Machine-learning estimates, not calculations

formula & space group & case & method & remark & result \\
\hline
diamond cubic Si & Fd-3m & Pd on Si's site next to interstitial vanadium (V, which isn't a vacancy) & surrogate DFT-HSE06 & shallow levels aren't counted & (+1/0) level relative to the valence band maximum 0.64 eV \\
3C-SiC & - & interstitial W atoms, q = 0 & ML-predicted r2SCAN & - & migration barrier 2.13 eV \\
ZrO2 & - & Ag on interstitial sites carrying total charge +2, tetragonal & ML-estimated HSE06 & - & activation energy for migration 1.9 eV \\
HfO2 & Pca21 & extra Co atom between lattice sites adjacent to the O interstitial & ML-HSE06 & shallow levels aren't counted & transition level above valence band (-3/-5) 6.04 eV \\
ZnSe & - & +1 state of interstitial Mo, zinc-blende & ML-estimated r2SCAN & - & kinetic barrier to long-range diffusion 0.82 eV \\
α-quartz SiO2 & P3221 & P on O's site next to Zr on Si's site & ML-estimated HSE06 & shallow levels aren't counted & +4/+3 thermodynamic level below the CBM 6.93 eV \\
wurtzite AlN & - & one Cr atom in an interstitial position and one Na atom in an interstitial position on neighbouring sites & ML-predicted HSE06 & shallow levels aren't counted & transition level for +3/+2 relative to the VBM 1.36 eV \\
2H-MoS2 & - & germanium on the molybdenum site next to interstitial potassium & surrogate HSE06 & shallow levels aren't counted & transition level below conduction band (0/-1) 1.1 eV \\
wurtzite GaN & - & single N interstitial and one Cu atom in place of a host Ga atom on neighbouring sites & estimated HSE06 & shallow levels aren't counted & location of ε(+2/+1) above the valence band edge 0.31 eV \\
zinc-blende GaAs & - & nearest-neighbour pair of S occupying one As site and Na at a site normally held by Ga & ML-estimated HSE06 & - & binding energy associated with Na_Ga(-1) + S_As(+1) → Na_Ga–S_As(0) 1.05 eV \\
zinc-blende SiGe & - & Ag substituting for Si as a nearest neighbour of the Ta-on-Si substitution, an ordered alloy & ML-HSE06 & shallow levels aren't counted & E(0/-1) − E_VBM 0.53 eV \\
HfSiO4 & I41/amd & N migration by the interstitial mechanism, zircon-type, charge +1 & surrogate r2SCAN & - & hopping barrier for long-range diffusion 1.87 eV \\
β-Ga2O3 & C2/m & Ti on Ga's site next to interstitial Li & ML-estimated HSE06 & shallow levels aren't counted & transition level above valence band (+2/+1) 3.11 eV \\
zinc-blende ZnTe & - & Cd_Zn substitution next to N substituting for Te & ML-HSE06 & - & binding energy (positive if they attract) (between neutral defects) 0.26 eV \\
hexagonal La2O3 & - & C_O-Y_La pair & ML-estimated HSE06 & shallow levels aren't counted & ε(+2/0) − E_V 3.08 eV \\
argutite (GeO2) & - & nearest-neighbour pair of one F atom in an interstitial position and one K atom in place of a host Ge atom & ML-HSE06 & - & neutral-state association energy 1.81 eV \\
diamond-cubic Ge & - & 1NN complex of one N atom in an interstitial position with Be at a site normally held by Ge & surrogate HSE06 & - & binding energy (positive if they attract) (Be_Ge(-2) + N_i(+1) → Be_Ge–N_i(-1)) 1.35 eV \\
bixbyite In2O3 & Ia-3 & W on In's site next to interstitial K & surrogate HSE06 & - & binding energy (positive if they attract) (W_In(+3) + K_i(+1) → W_In–K_i(+4)) -1.01 eV \\
zinc-blende InP & - & interstitial Au with charge +1 & ML-r2SCAN & - & migration barrier 0.67 eV \\
MgO & - & Cl substituting O and migrating via a O vacancy carrying total charge +3, rock-salt & ML-estimated r2SCAN & - & kinetic barrier to long-range diffusion 2.3 eV \\
β-Si3N4 & P63/m & La_Si-H_i pair & ML-estimated HSE06 & - & complex binding energy, La_Si(-1) + H_i(+1) → La_Si–H_i(0) 1.61 eV \\
bulk hexagonal BN & - & 1NN complex of S at a site normally held by N with substitutional Cu on the B site & surrogate HSE06 & shallow levels aren't counted & ε(0/-1) referenced to the valence band edge 2.16 eV \\
AlAs & - & interstitial Be atom, q = 0, zinc-blende & estimated HSE06 & - & migration barrier 0.67 eV \\
ZnO & P63mc & Sn interstitial with charge 0, wurtzite & estimated HSE06 & - & migration barrier 0.94 eV \\